Machine-learning estimates, not calculations

Crystal & Method & Remark & Result \\
\hline
cubic SrTl(100)/MAX-phase V₂GaC(0001) interface & ML-predicted r2SCAN+rVV10 & - & interface separation energy 2.7 J/m² \\
tetragonal titanium aluminide (101)/trigonal Ti₆O(10-10) interface & ML-predicted r2SCAN+rVV10 & - & interface separation energy 3.5 J/m² \\
hexagonal SrPd₅(0001)/cubic lanthanum(111) interface & ML-predicted r2SCAN+rVV10 & - & interface separation energy 3.9 J/m² \\
cubic gallium arsenide (100)/tetragonal Si₃Ge(210) [diamond structure (310)] interface & ML-predicted r2SCAN+rVV10 & - & interface separation energy 1.9 J/m² \\
orthorhombic iridium monosilicide (011)/α-NaFeO2-type potassium bismuth sulfide (11-20) interface & ML-predicted r2SCAN+rVV10 & this method failed a lab check: work of separation & interface separation energy 0.9 J/m² \\
Pm-3m NbIr3(110) on C2/m Nb2Se(100) & ML-predicted r2SCAN+rVV10 & - & interface separation energy 3.6 J/m² \\
hexagonal SrAg₅(0001)/CsCl-type YbPd(110) interface & ML-predicted r2SCAN+rVV10 & - & interface separation energy 2.1 J/m² \\
I-4 Ni3P(110) on Fm-3m NbN(100) & ML-predicted r2SCAN+rVV10 & - & interface separation energy 2.4 J/m² \\
hexagonal hafnium diboride (0001)/monoclinic molybdenum dioxide (010) interface & ML-predicted r2SCAN+rVV10 & - & interface separation energy 4.1 J/m² \\
trigonal tantalum hemicarbide (0001)/Mn5Si3-type Y₅Si₃(0001) interface & ML-predicted r2SCAN+rVV10 & - & interface separation energy 3.6 J/m² \\
trigonal Co₂AlSi₂(11-20)/cubic barium telluride (100) interface & ML-predicted r2SCAN+rVV10 & this method failed a lab check: work of separation & interface separation energy 0.9 J/m² \\
cobalt(0001)/osmium dioxide (110) & ML-predicted r2SCAN+rVV10 & this method has passed no lab check, and failed one on pairs that react & work of interfacial separation per unit area 2.6 J/m² \\
magnesium(0001)/V-terminated trivanadium silicide (111) & ML-predicted r2SCAN+rVV10 & this method has passed no lab check, and failed one on pairs that react & work of interfacial separation per unit area 2.3 J/m² \\
face-centered cubic silver(100)/hexagonal zirconium diboride (0001) interface & ML-predicted r2SCAN+rVV10 & - & interface separation energy 3.2 J/m² \\
tetragonal Pt₃Ge(112)/rhombohedral bismuth(01-12) interface & ML-predicted r2SCAN+rVV10 & - & interface separation energy 1.9 J/m² \\
cubic mercuric fluoride (110)/monoclinic barium bismuthate (010) interface & ML-predicted r2SCAN+rVV10 & - & interface separation energy 1.3 J/m² \\